Machine-learned estimates follow: all values approximate what the named method would give, and none is a calculation or measurement. Some random noise has been added.

Turning to Li_{Ca}-Bi_{F} in fluorite calcium fluoride, the estimated HSE06 binding energy (positive if they attract) (between neutral defects) amounts to 4.8 eV.
Method: estimated r²SCAN; property: film-substrate work of separation (including relaxation, with the impurity remaining on the surface where it is more stable); structure: a film of Rh(111) on LaAlO3(10-10) with 6.4 atoms/nm² of B at the interface (remark: not checked against measurements); value: 1.28 J m⁻².
For TiN(001) on ThO2(110) with B impurities at 7.6e14 cm⁻² between them (remark: this method failed a lab check: a work of adhesion's change between two substrates), we find the estimated r2SCAN+rVV10 relaxed adhesion energy (work per area to split the interface, minimized over which surface keeps the impurity) to be 1.03 J m⁻².
For reference, the estimated r²SCAN relaxed separation work for Ir(001) deposited over an amount of C equivalent to 2/3 ML on β-gallia-type Al2O3(100) (remark: not checked against measurements) is 0.1 J m⁻².
Estimated r²SCAN puts the segregation energy (negative when the best interface site is more stable than a site inside the semiconductor) for Zn occupying one Si site placed at the Ir-on-SiGe(110) interface (remark: an idealized interface) at about -1.3 eV.
Going by estimated r²SCAN, the relaxed work of separation (impurity left on the energetically preferred surface) for Au(001) on W2C(101) with 12.9 B atoms per square nanometre where the two meet (remark: not checked against measurements) should be 1.94 J m⁻².
Within estimated r2SCAN+rVV10, the relaxed separation work for Mg(0001) deposited over 14.0 atoms/nm² of C on B-terminated MgB2(0001) (remark: this method has passed no lab check, and failed one on pairs that react) comes to about 2.28 J m⁻².
Note that the estimated HSE06 binding energy for neutral defects (isolated defects minus complex) for W on Ga's site next to Y on Ga's site in zinc-blende GaAs (F-43m) is 0.8 eV.
For reference, the estimated r²SCAN relaxed separation work for the Sr(001)/TiC(001) stack with C impurities at 3.6e14 cm⁻² between the layers (remark: not checked against measurements) is about 1.7 J m⁻².
Evaluating the interfacial segregation energy (energy at the preferred interface site, taking the semiconductor interior as zero) for V2B3 on Si(100) with In at a site normally held by Si at the interface (remark: an idealized interface) with estimated r²SCAN gives -1.3 eV.
Applied to a vacancy whose nearest neighbours include one C and two Ga in diamond-cubic Ge (Fd-3m), estimated HSE06 gives the vacancy-dopant cluster binding energy (amount by which the neutral cluster lies below all its isolated neutral parts) as about 1.20 eV.
Estimated r²SCAN minimum segregation energy (interface minus semiconductor interior, at the most favourable site) for C occupying one Si site placed at the Mo2C-on-Si(110) interface (remark: an idealized interface): about -1.3 eV.
Density functional theory with estimated HSE06 puts the Eb (isolated defects minus complex) for neutral defects for a Fe–Bi defect pair (Fe_i–Bi_Ge) in diamond-cubic Ge at 0.2 eV.
System: an interstitial Al atom neighboring an interstitial O atom in diamond-cubic Ge; functional: estimated HSE06; binding energy (energy cost of separating the pair) for neutral defects: 1.7 eV.
Q: What is the estimated HSE06 binding energy (> 0 is attractive) for neutral defects for the Bi_O-Au_Y associate in cubic O3Y2? A: 3.52 eV.
